Predictions of a model fitted to DFT for possibly hypothetical materials (not calculations)

SiO2/HfO2 (amorphous, oxide dipole layer with La/Pa = 75/25) by ML-DFT (r2SCAN) (remark: a learned potential made the glass; this method failed a lab check; the HfO2 is largely crystalline) => ΔVt -0.466 V
Sc2Hg2O (space group Fd-3m) by ML-r2SCAN+rVV10 => shear modulus of elasticity 29.7 GPa
ordered Hf0.75Ti0.25O2 (space group P-1), (Hf_Ti + Ti_Hf) defect complex, charge: 0 by ML-DFT (r2SCAN) => swap energy ΔE_swap for two nearby atoms -0.07 eV
Zr(0001) deposited on TiO2(001) (anatase structure) by ML-r2SCAN+rVV10 with HSE06 band edges => n-type Schottky barrier 0.02 eV
CuAu(101) deposited on ZnWO4(010) (wolframite type) by ML-r2SCAN+rVV10 with HSE06 band edges => n-type Schottky barrier 0.89 eV
SnSe2 monolayer on a Pd(111) electrode by ML-r2SCAN+rVV10 => ideal work of separation (unrelaxed) 2.02 J/m²
a-Hf0.59Lu0.32Si0.09O1.84 by ML-r2SCAN+rVV10 (remark: a learned potential made the glass) => density 8.81 g/cc
Co2Bi3Sb3Mo2O20 (space group P2/c) by ML-DFT (r2SCAN) => hole effective mass 10.0 m0
largely disordered PbTi/amorphous HfO2 interface by ML-DFT (r2SCAN) (remark: a learned potential made the glass; this method failed a lab check) => Φm,eff 3.69 eV
MnIn2Cr2S6 (space group C2/m), (201) surface by ML-RPBE => RPBE Ead(CO) -0.47 eV
Ru on an α-Ga2O3(11-20) substrate by ML-DFT (r2SCAN) => interfacial energy 2.95 J/m²
ScAu on Ge(111) by ML-r2SCAN with HSE06 band edges (remark: this method failed a lab check) => n-type Schottky barrier 0.30 eV
Tb3Ru4Si12 (space group Cmce) by ML-DFT (r2SCAN) => intrinsic resistivity at 300 K 105 μΩ cm
amorphous Si58C42 at 2.292 g/cm³ by ML-DFT (r2SCAN) (remark: a learned potential made the glass) => static k value 13.9
GaS monolayer on an Y(0001) electrode by ML-r2SCAN+rVV10 => ideal work of separation (unrelaxed) 5.50 J/m²
P4/nmm NaMgAs(001) on a Pn-3m SiC2N4(100) substrate by ML-r2SCAN+rVV10 with HSE06 band edges => valence-band edge of the film above that of the substrate 2.47 eV
Pbca ZnSb(100) on a Pa-3 PtP2(100) substrate by ML-r2SCAN+rVV10 with HSE06 band edges => valence-band edge of the film above that of the substrate 0.61 eV
Sr6PaTiSbO12 (space group P63/mmc) by ML-hybrid DFT (HSE06) => estimated electronic band gap 3.10 eV
interface of β-(InxGa1−x)2O3 (x = 0.125) with β-(AlxGa1−x)2O3 (x = 0.75) (substrate: β-AlIn0.25Ga0.75O3(001)) by an ML model of a dielectric-dependent hybrid+SOC (remark: this method failed a lab check) => conduction-band edge of the second layer above that of the first layer 1.48 eV
a-Te0.53Ge0.21Sb0.16As0.1 by an ML model of a learned potential => density 5.53 g/cc
LiBaScF6 (space group P-31c) by ML-hybrid DFT (HSE06) => estimated electronic band gap 9.48 eV
Ca2TiTeO6 (111) (space group P21/c) by ML-DFT (r2SCAN) => surface energy per unit area 0.68 J/m²
La4Si3BiSb3 (space group P-3m1) by ML-r2SCAN+D4 => enthalpy of formation -0.91 eV per atom
Cr2YAl (space group Fm-3m), (110) surface by ML-RPBE => RPBE Ead(CH3) 0.26 eV
GdSi on a β-Ga2O3(100) substrate by ML-DFT (r2SCAN) => interfacial energy -3.33 J/m²
P63/m LaBr3(10-10) on a Pnma CuSbS2(001) substrate by ML-r2SCAN+rVV10 with HSE06 band edges => valence-band edge of the film above that of the substrate -1.84 eV
LiMgCuAl (111) (space group F-43m) by ML-DFT (PBEsol) => surface energy per unit area 1.01 J/m²
Ti (titanium) (space group P63/mmc), isolated W impurity by ML-DFT (r2SCAN) => solution enthalpy referenced to the pure solute element 0.75 eV
amorphous Si79La21 oxide by an ML model of a learned potential => density 3.07 g/cc
Mg4GaY (space group I422) by ML-DFT (r2SCAN) => shear modulus of elasticity 27.4 GPa
Pnma Tl2BeF4(100) with a Fm-3m Al(111) overlayer by ML-r2SCAN+rVV10 with HSE06 band edges (remark: this method failed a lab check) => n-type Schottky barrier 1.72 eV
V2Ni2Ge7Si2 (121) (space group Imm2) by ML-DFT (r2SCAN) => surface energy per unit area 1.21 J/m²